Values estimated by a neural network for possibly hypothetical materials

According to ML-r²SCAN, Ag4Al3ScO8 in P21212 has a predicted electronic band gap of 1.5 eV.

At the ML-r²SCAN level, gold containing dissolved nickel at 850 kelvin shows a free energy of grain boundary segregation of -0.2 eV.

According to ML-r²SCAN, the (113) surface of Li2MgCdAs2 in P-4m2 (from the bulk band edges) has an IP of 4.2 eV.

According to ML-r²SCAN, AlZnWSc in P4mm has a predicted electronic band gap of 0.0 eV.

At the ML-r2SCAN with HSE06's shift level, amorphous Al66Ge23Zr11 oxide (remark: a learned potential made the glass; this method failed a lab check) shows a predicted band gap energy by the Tauc method of 5.2 eV.

According to ML-r²SCAN, Cr in Ta at 650 K has a free energy of grain boundary segregation of -0.6 eV.

At the ML-r²SCAN level, the (001) surface of LaYZn2In2Pd10 in I4/mmm shows a work function of 3.9 eV.

According to ML-r2SCAN+rVV10, the Ni(OH)2 bilayer (remark: this method failed a lab check) has a separation work of 0.64 J/m^2.

According to ML-r²SCAN, the ordered MgIn4.5Ga0.5(2 1 0) surface in P4/mmm has a work function of 3.9 eV.

According to ML-r²SCAN, the Fe2Cu2Tm(1 1 6) surface in I4/mmm has a work function of 3.8 eV.

At the ML-r2SCAN+rVV10 with HSE06 band edges level, the Cr (100)/cubic GeTe (100) interface (remark: this method failed a lab check) shows a ΦBn of 0.3 eV.

According to ML-r2SCAN, from the Fermi surface, Ni8Sb in I4/mmm has an average Drude plasma frequency of 4.7 eV.

At the ML-r2SCAN, quasi-harmonic to first order level, Sc2Li4O5 in Cmmm shows an average linear CTE at 300 K (r2SCAN) of 15 10⁻⁶/K.

At the ML-r²SCAN level, BaRb2K3B3Sb2O11 in C2/c shows a bulk elastic modulus of 34 GPa.

At the ML-r2SCAN with HSE06 band edges level, a Cu-on-Hg substitution in ordered Hg0.125Zn0.875S in F-43m (defect formation energy minimized over growth conditions) (remark: further charges may be stable) shows a defect formation enthalpy with the Fermi energy at midgap of 0.1 eV.

At the ML-GGA-PBEsol level, CsKAl2Si2 in Pca21 shows a shear modulus μ of 17 GPa.

According to ML-r2SCAN with HSE06 band edges, PtSn on Si(111), with segregated Sn (remark: this method failed a lab check) has a ΦBn of 0.7 eV.

According to an ML model of the study of adsorption in HSE06+D4 (starting from r2SCAN's structures), the magnesium metavanadate(0 0 1) surface in Pnma has an adsorption energy of hydrogen from HSE06 with the D4 dispersion correction of -1.0 eV.

According to ML-r²SCAN, the Cu3Ta3O13As(1 0 0) surface in P-1 has a specific surface energy of 0.8 J/m^2.

According to an ML model of the study of adsorption in HSE06+D4 (starting from r2SCAN's structures), the CuSmGe(10-12) surface in P63mc has an OH adsorption energy (HSE06+D4) of -2.3 eV.

At the ML-r²SCAN level, W-Ta-Zr glass (29 at.% Ta and 14 at.% Zr, balance W) (remark: a learned potential made the glass) shows a formation energy of 0.3 eV/atom.

At the ML-HSE level, Nd2GeBr2 in P-3m1 (remark: 4f levels left out) shows a predicted electronic band gap of 0.5 eV.

At the ML-r2SCAN+U level, GaLi3SiGeO7 in Pna21 shows a predicted electronic band gap of 4.7 eV.

According to ML-r²SCAN, the AgCsI2(0 0 1) surface in Cmcm has an IP of 5.4 eV.